{"formula": "tetragonal CaPd4Mg3", "sg": "I4/mmm", "xc": "ML-r²SCAN", "stiffness matrix element C66 [GPa]": 13.9}
{"formula": "tetragonal Ga4BiAu3La2", "sg": "P-4m2", "xc": "ML-r²SCAN", "average interband dielectric loss factor ε″ over the 800–2500 nm band": 38.9}